Properties predicted by machine learning for real and hypothetical materials (not simulated directly):

| Crystal | Symmetry | System | Functional | Remark | Result |
|---|---|---|---|---|---|
| (1 0 0) V<sub>4</sub>PoTe<sub>3</sub> surface | Pmm2 | from the bulk band edges | ML-HSE06 | - | ionization potential 4.98 eV |
| WNa<sub>4</sub>O<sub>5</sub> | P-1 | tungsten-site vacancy | ML-HSE06 | further charges may be stable | transition level above valence band (0/-1) 2.36 eV |
| monoclinic germanium disulfide (001)/cubic indium antimonide (100) stack | - | - | ML-r2SCAN+rVV10 | this method failed a lab check | work of separation 0.24 J/m² |
| Ca6Zn2Si11O30 | P-1 | - | ML-r2SCAN0 | without LO-TO splitting | highest zone-center phonon frequency 1183 cm⁻¹ |
| (2 1 0) SiNi<sub>2</sub>Sn<sub>2</sub> surface | Pm-3m | - | ML-RPBE | - | adsorption energy of CO by RPBE -0.83 eV |
| film of RuSn on a-Al<sub>2</sub>O<sub>3</sub> | - | - | ML-r2SCAN | a learned potential made the glass; this method failed a lab check | effective work function 4.41 eV |
| MnHC2O3 | R-3 | - | ML-DD-r2SCANH with spin-orbit coupling | - | predicted band gap 5.29 eV |
| CdS0.1875Se0.8125/In0.75Ga0.25As on GaSb(110) | - | - | ML-HSE06 + SOC | this method failed a lab check | hole barrier from the first layer into the second -0.95 eV |
| P<sub>2</sub>Te<sub>2</sub>S | R-3m | S_Te–Te_S double antisite, charge: 0 | ML-r2SCAN+rVV10 | - | energy to exchange two nearby atoms 0.19 eV |
| CoGeSbO<sub>6</sub> | P312 | - | ML-r2SCAN | - | formation energy -1.49 eV per atom |
| Nb<sub>14</sub>Ta<sub>2</sub>MgSi<sub>12</sub>C<sub>6</sub>I | P-6 | - | ML-r2SCAN | - | shear modulus 81 GPa |
| HfCu<sub>2</sub>Te<sub>3</sub> | C2/m | tellurium-site chlorine | ML-HSE06 | further charges may be stable | transition level above valence band (+1/0) 0.44 eV |
| film of crystalline PdZrC<sub>2</sub> on a-ZrO<sub>2</sub> | - | - | ML-r2SCAN | a learned potential made the glass; this method failed a lab check | effective work function 4.00 eV |
| Y<sub>2</sub>CaO<sub>4</sub> | Fd-3m | oxygen interstitial | ML-r2SCAN with HSE06 band edges | further charges may be stable | transition level above valence band (+1/0) 0.76 eV |
| (1 2 0) La<sub>2</sub>SrO<sub>4</sub> surface | Cm | - | ML-r2SCAN | - | ionization potential 4.41 eV |
| indium(101)/single-layer zirconium diselenide junction | - | - | ML-r2SCAN+rVV10 with HSE06 band edges | this method failed a lab check | electron barrier 0.21 eV |
| CdMg7Se8 | F-43m | Se on Cd's site | ML-DD-RSH-CAM | further charges may be stable | transition level above valence band (+1/0) 1.33 eV |
| Ca4Mn3O10 | Cmce | (001) surface, from the bulk band edges | ML-HSE06 | - | ionization potential 7.36 eV |
| (10-10) BeO surface | P6<sub>3</sub>/mmc | - | ML-r2SCAN | - | ionization potential 6.87 eV |
| (1 0 7) ordered Zr<sub>4.5</sub>Ti<sub>0.5</sub>Zn<sub>3</sub>O<sub>13</sub> surface | I4/mmm | - | ML-r2SCAN | - | ionization potential 6.55 eV |
| Al<sub>2</sub>ZnAgY<sub>4</sub> | R-3m | - | ML-PBEsol | - | resistivity at 300 K 52 μΩ cm |
| (0001) Nb<sub>15</sub>Mg<sub>2</sub>Sr<sub>2</sub> surface | R-3m | - | ML-r2SCAN | - | surface energy 0.81 J/m² |
| MoW<sub>17</sub>TaS<sub>35</sub> | Pc | - | ML-HSE06, on the structure from r2SCAN+rVV10 | - | electronic permittivity in HSE06 11.0 |
| lead titanate/KTa<sub>0.75</sub>Nb<sub>0.25</sub>O<sub>3</sub> heterostructure, strained to GdScO<sub>3</sub> (001) | - | - | an ML model of a dielectric-dependent hybrid + SOC | this method failed a lab check | hole barrier from the first layer into the second 1.17 eV |
| cubic potassium zinc fluoride (100)/hexagonal indium nitride (10-10) stack | - | - | ML-r2SCAN+rVV10 with HSE06 band edges | - | valence offset (film less substrate) -2.58 eV |
| (1 1 -1) Hf<sub>3</sub>BSe<sub>3</sub> surface | P2<sub>1</sub>/m | - | ML-r2SCAN | - | work function 4.33 eV |
| a-Ta<sub>0.9</sub>Sn<sub>0.1</sub>O<sub>2.45</sub>–gallium nitride interface | - | - | ML-r2SCAN with hybrid band edges | a learned potential made the glass; this method failed a lab check | electron barrier 1.09 eV |
| ZnHgBaF<sub>6</sub> | P312 | - | ML-r2SCAN | - | formation energy -2.77 eV per atom |
| Mg<sub>2</sub>Ti<sub>5</sub>Si | I4/mcm | - | ML-r2SCAN | - | bulk modulus 93 GPa |
| CoSn on amorphous SiO2 | - | - | ML-r2SCAN | a learned potential made the glass; this method failed a lab check | effective work function 4.34 eV |
| CuMgAuO4 | Imma | - | ML-r2SCAN | - | electronic permittivity by r2SCAN 7.47 |
| Au<sub>4</sub>Fe<sub>3</sub> | P6<sub>3</sub>/m | - | ML-r2SCAN | - | bulk modulus 152 GPa |